Estimates, from a fitted model

# ML-estimated melting point [K]
CeSn2 1514
S4SiTe3 [I4/mcm] 685
In2NiTe4 944
VBiCo 1255
MoNi2 1738
La3Ag2 1006
Y3Al7 1641
RbSbH4 421
Lu2Te3 1809
Sr2InBiSe5 1235
RuO4 323
Mg4Ta2S9 1516
Na8CeO6 1287
HN6 273
RbSnP2Pd2 1077
HoS3 1445
AlInMgTe4 1131
IrSmSe4 1526
Ta8V 2816
Ir3Al 2066
HfIr 3069
Rb3TbCl6 [Fm-3m] 1091
Rb6Sc3BrO7 1417
YbIr3 2095
Rb2ReBr6 874
Ho26In9Ni8 1249
Rb4HoS2I15 673
KB2HO4 860
ScNb2 1893
NiB2 1679
Y2Te3 [P6_3/mmc] 1814
Cs2Se [Fm-3m] 921